Calculated results with some random noise added

{"compound": "monoclinic InGaZnO4 (IGZO)", "space_group": "P2/m", "system": "O-site vacancy paired with Zn-site Mg, ordered alloy phase", "method": "approximate HSE06 hybrid DFT", "binding energy (positive if they attract) (between neutral defects) [eV]": -0.62}
{"compound": "4H-silicon carbide", "system": "native C interstitial paired with Si-site vanadium", "method": "approximate HSE06 hybrid DFT", "binding energy (positive if they attract) (vanadium_Si(+1) + C_i(+1) → vanadium_Si–C_i(+2)) [eV]": 1.58}
{"compound": "orthorhombic HfO2 (hafnium oxide)", "space_group": "Pca2_1", "system": "H interstitial defect paired with O-site F", "method": "approximate HSE06 hybrid DFT", "binding energy (positive if they attract) (F_O(+1) + H_i(+1) → F_O–H_i(+2)) [eV]": 0}
{"compound": "alpha-Al2O3", "space_group": "R-3c", "system": "La on Al's site next to interstitial Cu", "method": "approximate HSE06 hybrid DFT", "remark": "the host may rearrange around La_Al–Cu_i(-1); the host may rearrange around Cu_i(-1)", "binding energy (positive if they attract) (La_Al(0) + Cu_i(-1) → La_Al–Cu_i(-1)) [eV]": 0.82}